Estimated by a model fitted to DFT

Compound & Method & Work of separation [J/m²] \\
\hline
tetragonal InGaSb$_{2}$ (100) [zincblende (110)] deposited on anti-K2NiF4-type Ca$_{4}$Bi$_{2}$O (001) & ML-r2SCAN+rVV10 & 0.48 \\